We used a machine-learned model to estimate what the named method would give for every value below; these are not calculations or measurements. Some random noise has been added.

The predicted complex binding energy (positive means attraction) for neutral defects for Sn on Si's site next to interstitial Ta in ZrSiO4 (I41/amd), using estimated HSE06, is about 1.93 eV.
In this work, the complex binding energy (> 0 is attractive) for neutral defects for Pd in an interstitial position next to substitutional Sc on the Cd site in zinc-blende CdTe at the estimated HSE06 level is 1.09 eV.
Density functional theory with estimated r2SCAN puts the segregation energy per dopant atom for Mg on the Si sublattice at the boundary between SiGe₃(001) and a film of Ta₀.₈Zr₀.₂O₂.₄ (remark: an idealized interface; a learned potential made the glass) at -1.5 eV.
Turning to an interstitial Li atom at the boundary between Si(100) and a film of Lu₅Si₃ (remark: an idealized interface), the estimated r2SCAN best-site segregation energy (interface minus semiconductor interior) amounts to about -0.83 eV.
With the estimated r2SCAN functional, the bulk-to-interface transfer energy (dopant energy at the best interface site minus that in the semiconductor) for In on the Si sublattice at the buried interface of LaTe-covered SiGe(100) (remark: an idealized interface) works out to -0.66 eV.
